Surrogate-model predictions

## R-3m HgIn(10-14) on Fm-3m ZrO2(111)
ML-r²SCAN+rVV10 results
remark: this method failed a lab check: work of separation
work of separation: 0.58 J m⁻²

## MoP(10-11) deposited on Mo$_{2}$C(101)
ML-r²SCAN+rVV10 results
work of separation: 4.15 J m⁻²

## Ti$_{3}$AlN(100) deposited on SrO$_{2}$(001)
ML-r²SCAN+rVV10 results
remark: this method failed a lab check: work of separation
work of separation: 6.45 J m⁻²

## Sr$_{3}$BiN(110) deposited on RbSmO$_{2}$(10-14)
ML-r²SCAN+rVV10 results
work of separation: 0.57 J m⁻²

## CaAg(001) deposited on MoN(11-20)
ML-r²SCAN+rVV10 results
work of separation: 2.12 J m⁻²

## cubic LaAlO$_{3}$(110) deposited on BiO$_{2}$(100)
ML-r²SCAN+rVV10 results
work of separation: 1.15 J m⁻²

## MoGe$_{2}$(101) deposited on LaRu$_{2}$(100)
ML-r²SCAN+rVV10 results
work of separation: 3.27 J m⁻²

## PtGeSe(100) deposited on PbZrO$_{3}$(001)
ML-r²SCAN+rVV10 results
work of separation: 1.15 J m⁻²

## Ti(0001) deposited on NaRhO$_{2}$(0001)
ML-r²SCAN+rVV10 results
remark: this method failed a lab check: work of separation
work of separation: 0.81 J m⁻²

## Ti$_{3}$AlN(100) deposited on CoAl(110)
ML-r²SCAN+rVV10 results
work of separation: 3.44 J m⁻²

## Fm-3m Au(111) on Fd-3m Ge(100)
ML-r²SCAN+rVV10 results
remark: this method failed a lab check: work of separation
work of separation: 1.88 J m⁻²

## Mo$_{3}$B$_{2}$(110) deposited on Ru(10-10)
ML-r²SCAN+rVV10 results
work of separation: 6.09 J m⁻²